Values estimated by a neural network for materials that may not exist (not calculations)

## C3H12Ga2N2Mg7 [P2_1, monoclinic]
ML-r²SCAN+rVV10 results
hole effective mass m_h*: 3.6 mₑ

## Sr6Bi3P [P2_1/c, monoclinic]
ML-r²SCAN+rVV10 results
hole effective mass m_h*: 1.72 mₑ

## SrSc2CuP2O11 [P-1, triclinic]
ML-r²SCAN+U results
hole effective mass m_h*: 9.2 mₑ

## KNaRuCl2F4 [P-1]
ML-DFT (r2SCAN) results
hole effective mass m_h*: 16.2 mₑ

## RbCeTlCd2Br10 [P2, monoclinic]
ML-r²SCAN+rVV10 results
hole effective mass m_h*: 3.4 mₑ

## EuBi3O4Cl4 [P21/m]
ML-r²SCAN+rVV10 results
hole effective mass m_h*: 2.40 mₑ

## CeAgO(PO4) [C2/c, monoclinic]
ML-DFT (r2SCAN) results
hole effective mass m_h*: 6.7 mₑ

## K5AgO2Se [P4/mmm, tetragonal]
ML-r²SCAN+rVV10 results
hole effective mass m_h*: 3.5 mₑ